Estimated by a model fitted to DFT

formula, space group, case, method, remark, result
α-quartz SiO2, -, arsenic at an oxygen site paired with gallium substituting for silicon, estimated HSE06, shallow levels aren't counted, ε(+2/+1) − E_V 1.5 eV
bulk 2H-MoS2, -, nearest-neighbour pair of substitutional P on the S site and Ca occupying one Mo site, surrogate HSE06, shallow levels aren't counted, transition level for 0/-1 relative to the VBM 0.36 eV
wurtzite ZnO, -, interstitial K atom paired with one N atom in place of a host O atom at nearest-neighbour distance, surrogate HSE06, shallow levels aren't counted, transition level above valence band (+4/+1) 0.09 eV
wurtzite BeO, P63mc, As_Be-Cd_Be pair, estimated HSE06, -, pair binding energy (As_Be(+1) + Cd_Be(0) → As_Be–Cd_Be(+1)) 0.11 eV